{"formula": "amorphous C65B26N9 at 3.259 g/cm³", "xc": "ML-r2SCAN+rVV10", "remark": "a learned potential made the glass", "energy of formation from the elements [eV/atom]": 0.40}
{"formula": "amorphous Si₀.₉₄Al₀.₀₆O₁.₀₉N₀.₅₉", "xc": "ML-r2SCAN+rVV10", "remark": "a learned potential made the glass", "energy of formation from the elements [eV/atom]": -2.20}
{"formula": "amorphous Ga₂O₃-SnO₂-MgO-ZnO (molar ratio 27.4:47.1:15.3:10.2)", "xc": "ML-r2SCAN+rVV10", "remark": "a learned potential made the glass", "energy of formation from the elements [eV/atom]": -1.96}
{"formula": "amorphous Nb₂O₅-HfO₂ (molar ratio 77:23)", "xc": "ML-r2SCAN+rVV10", "remark": "a learned potential made the glass", "energy of formation from the elements [eV/atom]": -2.95}
{"formula": "amorphous La67W23Y10 oxide", "xc": "ML-r2SCAN+rVV10", "remark": "a learned potential made the glass", "energy of formation from the elements [eV/atom]": -3.38}
{"formula": "amorphous Zr75Pb25 oxynitride with 44% N", "xc": "ML-r2SCAN+rVV10", "remark": "a learned potential made the glass", "energy of formation from the elements [eV/atom]": -2.38}
{"formula": "amorphous Zr₈₆W₁₄", "xc": "ML-r2SCAN meta-GGA", "remark": "a learned potential made the glass", "energy of formation from the elements [eV/atom]": 0.18}
{"formula": "amorphous Al55Ca32Si13 oxide", "xc": "ML-r2SCAN+rVV10", "remark": "a learned potential made the glass", "energy of formation from the elements [eV/atom]": -3.26}
{"formula": "amorphous Te₇₈Sb₉Ti₈Se₅", "xc": "ML-r2SCAN+rVV10", "remark": "a learned potential made the glass", "energy of formation from the elements [eV/atom]": -0.04}
{"formula": "amorphous Ta₄₆P₂₄Zr₂₁Ni₉", "xc": "ML-r2SCAN meta-GGA", "remark": "a learned potential made the glass", "energy of formation from the elements [eV/atom]": -0.52}
{"formula": "amorphous Se₅₄Ge₂₈As₁₈", "xc": "ML-r2SCAN+rVV10", "remark": "a learned potential made the glass", "energy of formation from the elements [eV/atom]": -0.12}
{"formula": "amorphous Ti₅₀Zr₃₆Se₁₄", "xc": "ML-r2SCAN+rVV10", "remark": "a learned potential made the glass", "energy of formation from the elements [eV/atom]": -0.33}
{"formula": "amorphous Se₃₈Sb₃₀Ge₂₇S₅", "xc": "ML-r2SCAN+rVV10", "remark": "a learned potential made the glass", "energy of formation from the elements [eV/atom]": -0.08}
{"formula": "amorphous Se₄₇In₄₅Ge₈", "xc": "ML-r2SCAN+rVV10", "remark": "a learned potential made the glass", "energy of formation from the elements [eV/atom]": -0.43}
{"formula": "amorphous Sb54Se26Sr20", "xc": "ML-r2SCAN+rVV10", "remark": "a learned potential made the glass", "energy of formation from the elements [eV/atom]": -0.53}
{"formula": "amorphous Ti63Nb28Sc5Zr4 oxide", "xc": "ML-r2SCAN+rVV10", "remark": "a learned potential made the glass", "energy of formation from the elements [eV/atom]": -3.20}
{"formula": "amorphous Cu86Si14 oxide", "xc": "ML-r2SCAN+rVV10", "remark": "a learned potential made the glass", "energy of formation from the elements [eV/atom]": -1.45}
{"formula": "melt-quenched amorphous silicon boron oxynitride (Si0.76B0.24O0.578N0.868)", "xc": "ML-r2SCAN+rVV10", "remark": "a learned potential made the glass", "energy of formation from the elements [eV/atom]": -1.66}
{"formula": "amorphous GeO₂-TiO₂-SiO₂ (28 mol% TiO₂ and 27 mol% SiO₂, balance GeO₂)", "xc": "ML-r2SCAN+rVV10", "remark": "a learned potential made the glass", "energy of formation from the elements [eV/atom]": -2.47}
{"formula": "amorphous Al58La36B6 oxynitride with 29% N", "xc": "ML-r2SCAN+rVV10", "remark": "a learned potential made the glass", "energy of formation from the elements [eV/atom]": -2.78}
{"formula": "amorphous SiO₂-ZnO-P₂O₅-Al₂O₃ (molar ratio 69.3:19:8.4:3.4)", "xc": "ML-r2SCAN+rVV10", "remark": "a learned potential made the glass", "energy of formation from the elements [eV/atom]": -2.71}
{"formula": "amorphous Ge₃₄Si₃₂As₂₂Sb₁₂", "xc": "ML-r2SCAN+rVV10", "remark": "a learned potential made the glass", "energy of formation from the elements [eV/atom]": 0.12}
{"formula": "amorphous Te₈₂P₁₃Ge₅", "xc": "ML-r2SCAN+rVV10", "remark": "a learned potential made the glass", "energy of formation from the elements [eV/atom]": 0.14}
{"formula": "amorphous B₀.₆₁Si₀.₃₉O₁.₀₁N₀.₄₅", "xc": "ML-r2SCAN+rVV10", "remark": "a learned potential made the glass", "energy of formation from the elements [eV/atom]": -2.09}